Estimated by a model fitted to DFT

3C-SiC (#216), Al-for-Si substitution paired with a Sn-for-C substitution
functional: ML-HSE06
binding energy of the complex (energy released on pairing) for Al(Si)^{×} + Sn(C)^{••} → (Al(Si)-Sn(C))^{••}: 1.4 eV

GaN, O-for-N substitution paired with a Sr-for-Ga substitution
functional: ML-estimated HSE06
binding energy of the complex (energy released on pairing) for O(N)^{•} + Sr(Ga)′ → (O(N)-Sr(Ga))^{×}: 1.26 eV